These calculated values have been blurred a little, so none is exact

approximate HSE06 run on wurtzite GaN, interstitial F atoms carrying total charge -1 finished: migration enthalpy (along [0 0 1]) = 1.96 eV
approximate HSE06 run on SiGe, ordered as zinc blende (the real alloy is random), complex of a B atom occupying a Ge site and a Si vacancy finished: complex binding energy, B_Ge(-1) + v_Si(+1) + h⁺ → B_Ge–v_Si(+1) = 0.13 eV
approximate HSE06 run on 4H-SiC, single N interstitial and substitutional Si on the C site side by side (remark: Si_C–N_i can rearrange into a lower defect) finished: transition level for +1/-1 relative to the VBM = 2.66 eV
approximate r2SCAN run on BN (F-43m), Ru migration by the interstitial mechanism, zinc-blende, charge +2 finished: kinetic barrier to long-range diffusion (in all three dimensions) = 3.14 eV